A fitted model's guesses for known or invented materials (not calculations):

Crystal, Space group, Theory, Effective mass of electrons [mₑ]
rhombohedral Ca2Si7O16, R-3, ML-r²SCAN, 0.5
monoclinic As10H8N2Se2, P2_1/c, ML-r2SCAN+rVV10, 1.0
Rb3Ba2NpO6, C2/m, ML-r²SCAN, 11
Ga2PoSe4, I4/m, ML-r2SCAN+rVV10, 0.3
PtTi9O20, P42/mnm, ML-r²SCAN, 1.5
trigonal FrCr(SeO4)2, P-3, ML-r²SCAN, 7
LiAgMgCl4, Imma, ML-r²SCAN, 0.4
rhombohedral Sn15H24Cl2NiN24O8, R3, ML-r2SCAN+rVV10, 0.4